ML-r2SCAN gives BaAl3Ag3Mo (space group #187) an intrinsic resistivity at 300 K of 36.2 μΩ-cm.
ML-PBEsol gives Rh7Ni (space group #62) an intrinsic resistivity at 300 K of 13.7 μΩ-cm.
ML-r2SCAN predicts that Hf5WC4 (space group C2/m) has an intrinsic resistivity at 300 K of 64 μΩ-cm.
ML-r2SCAN predicts that La2Cu7Al3 (space group #10) has an intrinsic resistivity at 300 K of 23.5 μΩ-cm.
ML-r2SCAN predicts that AlSi15Mo8Pd16Pb2 (space group R-3m) has an intrinsic resistivity at 300 K of 64 μΩ-cm.
ML-r2SCAN predicts that Ta2NbGe (space group #63) has an intrinsic resistivity at 300 K of 34.0 μΩ-cm.
ML-PBEsol gives TiMnSi4 (space group #22) an intrinsic resistivity at 300 K of 52 μΩ-cm.
ML-r2SCAN predicts that PdP2 (space group #139) has an intrinsic resistivity at 300 K of 20.5 μΩ-cm.
ML-PBEsol predicts that Sn3Ge3Te10 (space group #162) has an intrinsic resistivity at 300 K of 86 μΩ-cm.
ML-PBEsol predicts that BaRhIn4 (space group #51) has an intrinsic resistivity at 300 K of 28.4 μΩ-cm.
ML-r2SCAN gives Ti2SbTe2 (space group #166) an intrinsic resistivity at 300 K of 83 μΩ-cm.
ML-PBEsol predicts that CsRh2Al9 (space group #38) has an intrinsic resistivity at 300 K of 31.1 μΩ-cm.